Machine-learning estimates, not calculations

The Be_i-Li_i pair in alpha-GaN was studied in ML-HSE06, where its binding energy of the pair in charge state +3 equals -0.76 eV.
Within surrogate HSE06, a nearest-neighbor pair of a Zn atom occupying a Si site and C substituting for Si in 4H-SiC (P63mc) is found to have a fixed-charge binding energy (q = +1) of 0.37 eV.